Estimated by a model fitted to DFT

Q: What does surrogate r2SCAN+rVV10 give for the Ti<sub>3</sub>AlC(100)/AgIn<sub>5</sub>Se<sub>8</sub>(001) interface (remark: this method failed a lab check: work of separation)?
A: The work of separation is 2.65 J/m².

Q: What does surrogate r2SCAN+rVV10 give for Pnnm FeSe2(010) on I4/mmm Sr4P2O(001)?
A: The work of separation is 0.91 J/m².

Task: estimate the surrogate r2SCAN+rVV10 result for the Pt(111)/PtGe(011) interface.
Answer: work of separation 3.05 J/m²

Task: estimate the surrogate r2SCAN+rVV10 result for the Nb<sub>3</sub>Au(100)/VRh<sub>3</sub>(100) interface.
Answer: work of separation 5.21 J/m²